Machine-learning estimates (not first-principles results):

Compound; Symmetry; Theory; Result
KHS₂O₇; P-1, #2; ML-r²SCAN; ionic permittivity 2.88
Ti3Mn5GeO13; Imma; ML-r²SCAN+U shifted to the HSE06 gap; refractive index at 589 nm 2.25
Sc₃SbO₄Cl₄; Pmm2, #25; ML-r²SCAN shifted to the HSE06 gap; birefringence at 589 nm 0.101
YRh₂Al₂; P4/nmm, #129; ML-r²SCAN; daylight through a 10 nm film 24.7 %
Ba₂Ni₆Ga₅; I4/mmm, #139; ML-r²SCAN; daylight through a 10 nm film 34.8 %
Ba₂₈O₅Se₂₃; P-4m2, #115; ML-r²SCAN+rVV10; Young's modulus 54 GPa
Ca₄Ni₂Pd₅; P2/m, #10; ML-r²SCAN; hydrostatic bulk modulus 76 GPa
K2TiI2Cl4; I4/mmm; ML-r²SCAN+rVV10 shifted to the HSE06 gap; refractive index at 589 nm (across c) 2.21
Te₂NiSb; P4/mmm, #123; ML-r²SCAN; lowest plasmon 17.0 eV
NaCa₂La₆Ge₉; C2/m, #12; ML-r²SCAN; unscreened plasma energy of free electrons 1.79 eV
K2MoO4; Pnma; ML-r²SCAN; mean longitudinal polar phonon 30.3 meV
Li₃Mn₅Cu₁₀Ir₁₈Pt₄; P3m1, #156; ML-r²SCAN; elastic constant (C11) 417 GPa
BaIrAl; P-62m; ML-r²SCAN; highest plasma frequency 3.76 eV
Sc₂Au₈Al; Immm, #71; ML-r²SCAN; interband ε2 (1.25 eV) 32.8
KFe₂O₃; Pnna, #52; ML-r²SCAN; vibrational free energy (1000 K) -274 meV/atom
PrNi₅B₂; Immm, #71; ML-r²SCAN; interband ε2 (0.75 eV) 48.5